The following values are all machine-learning estimates of the named functional's results, rather than calculations or measurements. Some random noise has been added.

System: LaB6 (relaxed from COD 2104747) on Si(111) with a single In atom replacing Si at the interface (remark: an idealized interface); functional: estimated r2SCAN; segregation energy (best interface site versus semiconductor bulk, negative values favour pile-up): -1.5 eV.
Applied to niobium monoxide-type NbO(110) coated with Bi(0001), with 6.0 atoms of O per square nanometre at the boundary (remark: not checked against measurements), estimated r2SCAN gives the work of adhesion (energy per area to part the interface into relaxed surfaces, leaving the impurity where the energy is lower) as about 0.5 J/m2.
For Mg on the Si sublattice at the plane of contact between WGe2 and Si(001) (remark: an idealized interface), estimated r2SCAN gives the segregation energy (negative when the best interface site is more stable than a site inside the semiconductor) as about -3.03 eV.
Checked the estimated r2SCAN+rVV10 work of adhesion (energy per area to part the interface into relaxed surfaces, leaving the impurity where the energy is lower) for Nb(110) on LiF(110) (rock salt structure) with N at 10.5 atoms per nm² where the two meet (remark: this method failed a lab check: a work of adhesion's change between two substrates) and got 1.07 J/m2.
